Machine-learning estimates, not calculations

bromellite (beryllium oxide), La–Se defect pair (La_Be–Se_O) by surrogate HSE -> binding energy (positive if they attract) (La_Be(+1) + Se_O(+1) → La_Be–Se_O(+2)) 0.09 eV